- Ca5Ge9Pd2Ru3 (space group No. 164): ML-r²SCAN highest spin moment in any atom-centred sphere 0.28 μ_B
- Sr4Al2O7 (space group No. 14): ML-r2SCAN shifted to the HSE06 gap birefringence value (Δn) at λ = 589 nm 0.0137
- LuMg6Sn (space group Pm-3m): ML-r²SCAN ε2 at 1 eV excluding the intraband (Drude) term 41.7
- HfNi2Si2 (space group No. 139): ML-r²SCAN light transmittance τv of a 10 nm layer 32.1 %
- NaLiCrF6 (space group No. 163): ML-r2SCAN shifted to the HSE06 gap ideal PCE at 0.5 μm absorber thickness (direct transitions only) 1.5 %
- Mg2GaCoO6 (space group No. 139): ML-r2SCAN+U total magnon bandwidth W_mag 15.7 meV
- Zn6Fe2O (space group No. 225): ML-r²SCAN ε2 at 3 eV excluding the intraband (Drude) term 17.1
- Na2InIrS4 (space group No. 166): ML-r2SCAN shifted to the HSE06 gap optical absorption coefficient for vertical transitions at a wavelength of 589 nm 0.0 per μm